Estimates for ideal, clean interfaces

Task: estimate the ML-r2SCAN+rVV10 result for Pm-3m TiRu(100) on F-43m GaSb(100) (remark: this method failed a lab check: work of separation).
Answer: W_sep 3.83 J m⁻²

Q: What does ML-r2SCAN+rVV10 give for orthorhombic Ti6Ge5(010)/cubic GaP(110) (remark: this method failed a lab check: work of separation)?
A: The W_sep is 1.65 J m⁻².